Estimated by a model fitted to DFT

ML-estimated r2SCAN+rVV10 predicts that the interface between Ni(001) and Si3N4(10−10) (β-silicon nitride type) (remark: this method failed its lab check) has a work of separation of 3 J/m².
ML-estimated r2SCAN+rVV10 gives Fm-3m TaC(100) on I4/mmm Y2BiO2(001) a work of separation of 2.1 J/m².
ML-estimated r2SCAN+rVV10 gives ErMg(111) [Pm-3m] with a Hf(0001) [P63/mmc] overlayer a work of separation of 2.8 J/m².
ML-estimated r2SCAN+rVV10 predicts that As2Se3(010) [P21/c] with a LiPd(0001) [P-6m2] overlayer (remark: this method failed a lab check: work of separation) has a work of separation of 1.8 J/m².
ML-estimated r2SCAN+rVV10 predicts that GdTaO4(010) [P2/c] with a WSi2(001) [I4/mmm] overlayer (remark: this method failed a lab check: work of separation) has a work of separation of 1.5 J/m².
ML-estimated r2SCAN+rVV10 predicts that Li2PdO2(001) [Immm] with a Gd2BiO2(103) [I4/mmm] overlayer (remark: this method failed a lab check: work of separation) has a work of separation of 1.1 J/m².
ML-estimated r2SCAN+rVV10 predicts that P-6m2 WC(10-10) on F-43m GaSb(111)B (remark: this method failed a lab check: work of separation) has a work of separation of 1.7 J/m².
ML-estimated r2SCAN+rVV10 predicts that InGaP2(001) [P-4m2] [zincblende (100)] with a TaMoN(001) [P4/nmm] overlayer (remark: this method failed a lab check: work of separation) has a work of separation of 1 J/m².
ML-estimated r2SCAN+rVV10 predicts that RbLaS2(0001) [R-3m] with an YSi(001) [Cmcm] overlayer (remark: this method failed a lab check: work of separation) has a work of separation of 0.2 J/m².
ML-estimated r2SCAN+rVV10 gives LiI(100) [Fm-3m] with a NdCd(100) [Pm-3m] overlayer (remark: this method failed a lab check: work of separation) a work of separation of 0.5 J/m².
ML-estimated r2SCAN+rVV10 predicts that GaSb(111)B [F-43m] with a Mg4Ta2O9(0001) [P-3c1] overlayer has a work of separation of 1 J/m².
ML-estimated r2SCAN+rVV10 gives FeNi3(110) [Pm-3m] with an YB6(110) [Pm-3m] overlayer a work of separation of 3.9 J/m².
ML-estimated r2SCAN+rVV10 gives YAg(100) [Pm-3m] with a Zr3Te(110) [I-4] overlayer a work of separation of 2.7 J/m².
ML-estimated r2SCAN+rVV10 predicts that Li3As(10-10) [P63/mmc] with an YGe(010) [Cmcm] overlayer (remark: this method failed a lab check: work of separation) has a work of separation of 1 J/m².
ML-estimated r2SCAN+rVV10 gives P63/mmc Ti2InN(0001) on P21/c SrBiO3(011) (remark: this method failed a lab check: work of separation) a work of separation of 4.6 J/m².
ML-estimated r2SCAN+rVV10 predicts that NaH(100) [Fm-3m] with a SiO2(01-11) [P3221] overlayer has a work of separation of 2 J/m².
ML-estimated r2SCAN+rVV10 predicts that Co(10-10) [P63/mmc] with a Cu(111) [Fm-3m] overlayer has a work of separation of 3.6 J/m².
ML-estimated r2SCAN+rVV10 predicts that GeO2(110) [P42/mnm] with a BaMgF4(010) [Cmc21] overlayer has a work of separation of 0.5 J/m².
ML-estimated r2SCAN+rVV10 predicts that Pm-3m CoAl(110) on I4/mcm Cr5B3(101) has a work of separation of 4.7 J/m².
ML-estimated r2SCAN+rVV10 gives Cmcm ScGe2(010) on Fm-3m Ir2P(110) a work of separation of 3.7 J/m².
ML-estimated r2SCAN+rVV10 gives Ce(111) on TaN-ended Ta2N(10−11) (ε-Fe2N structure) (remark: this method has passed no lab check, and failed one on pairs that react) a work of separation of 3.1 J/m².
ML-estimated r2SCAN+rVV10 predicts that R-3m Pt3Te4(0001) on I222 Ag2BaSnSe4(010) (remark: this method failed a lab check: work of separation) has a work of separation of 0.3 J/m².
ML-estimated r2SCAN+rVV10 gives Ti3Al(0001) [P63/mmc] with an AcH2(110) [Fm-3m] overlayer a work of separation of 1.7 J/m².
ML-estimated r2SCAN+rVV10 predicts that Ca2Ta2O7(100) [Fd-3m] with a MgSc2S4(100) [Fd-3m] overlayer has a work of separation of 1.9 J/m².
ML-estimated r2SCAN+rVV10 gives ZrS2(0001) [P-3m1] with an In(101) [I4/mmm] overlayer (remark: this method failed a lab check: work of separation) a work of separation of 0.5 J/m².
ML-estimated r2SCAN+rVV10 gives TiTc(100) [Pm-3m] with a W2C(111) [Pbcn] overlayer a work of separation of 6 J/m².
ML-estimated r2SCAN+rVV10 predicts that Cu2CdSnS4(103) [I-42m] with a CuInSe2(103) [I-42d] overlayer has a work of separation of 1.3 J/m².
ML-estimated r2SCAN+rVV10 predicts that Cu3NbSe4(100) [P-43m] with a SrTiO3(100) [Pm-3m] overlayer has a work of separation of 1 J/m².
ML-estimated r2SCAN+rVV10 predicts that SrHfO3(001) [Pnma] with a MoSe2(0001) [P63/mmc] overlayer has a work of separation of 0.4 J/m².
ML-estimated r2SCAN+rVV10 predicts that InS(100) [Pnnm] with a MoSi2(110) [I4/mmm] overlayer (remark: this method failed a lab check: work of separation) has a work of separation of 1.2 J/m².
ML-estimated r2SCAN+rVV10 gives NbAu2(10-11) [P6/mmm] with a Mg(0001) [P63/mmc] overlayer a work of separation of 2.6 J/m².
ML-estimated r2SCAN+rVV10 gives I4/mmm ZrH2(112) on P4/mmm TiAl(110) a work of separation of 2.4 J/m².